Please note that all values here are machine-learned estimates of the indicated method's results, not actual calculations or measurements. Some random noise has been added.

Entry for a single BeN3V defect in Si (Fd-3m) (remark: all defects neutral): surrogate HSE06 total binding energy = 8.75 eV.
For the relaxed separation work (lower of the values for leaving the impurity on the film or on the substrate) of a layer of Pt(001) on a substrate of C54-type TiSi2(001) with Zr at a dose of 4.3e14 cm^-2 sandwiched between them (remark: not checked against measurements), surrogate r2SCAN yields 3.5 J/m2.
What does surrogate HSE06 give for the binding energy (energy released when two neutral defects form a neutral pair) of a single Au adatom with Te on the S sublattice as its nearest neighbour in monolayer MoS2? about 0.1 eV.
As for the Al_Si substitutional defect immediately neighbouring the N_Si substitutional defect in SiGe (remark: all defects neutral), the pair binding energy with surrogate HSE06 comes out at 1.2 eV.
The impurity-modified work of separation obtained with surrogate r2SCAN+rVV10 for the Al(001)/LiF(001) (rock salt structure) interface with 1.1e15 H atoms per square centimetre (remark: this method failed a lab check: a work of adhesion's change between two substrates) is 0.3 J/m2.
Method: surrogate r2SCAN; property: best-site segregation energy (interface minus semiconductor interior); structure: an extra Cr atom between lattice sites at an interface site in the amorphous Ga0.9Al0.1O1.5/Si(001) stack (remark: an idealized interface; a learned potential made the glass); value: -0.47 eV.
In the surrogate r2SCAN+rVV10 description of K-ended KMgF3(001) (cubic perovskite structure) coated with NiAl(110), with 1/3 ML of O at the boundary (remark: this method failed a lab check: a work of adhesion's change between two substrates), the work of separation (relaxed, with the impurity staying on whichever surface gives the lower energy) is 0.7 J/m2.
